Estimated by a model fitted to DFT

Within estimated r2SCAN+rVV10, orthorhombic iridium monosilicide (010) deposited on cubic zirconia(111) (remark: this method failed a lab check: work of separation) is found to have a work of separation of 1.71 J/m².
Within estimated r2SCAN+rVV10, cubic sodium(100) deposited on cubic NiMnSb(111) is found to have a work of separation of 1.1 J/m².
Within estimated r2SCAN+rVV10, monoclinic zinc tungstate (110) deposited on rhombohedral NaTmS2(0001) is found to have a work of separation of 0.64 J/m².
Within estimated r2SCAN+rVV10, cubic titanium nitride (100) deposited on cubic TiRe(100) is found to have a work of separation of 6.17 J/m².